Surrogate-model predictions for real and hypothetical materials (not calculations)

[ML-r2SCAN+rVV10] monoclinic ZrS3(001) grown on monoclinic Ga2O3(100): interface dipole = -0.37 eV
[ML-r2SCAN meta-GGA] YGaO3 (yttrium gallium oxide) [R3m], absolute temperature 300 K: lattice thermal conductivity (c) = 9.2 W/(m K)
[ML-r2SCAN meta-GGA] Ta4MgNi intermetallic [P4/mcc]: universal anisotropy index = 0.236
[ML-r2SCAN meta-GGA] Mg3Cu13 [Amm2]: plasmonic quality −ε1/ε2 at 633 nm = 2.54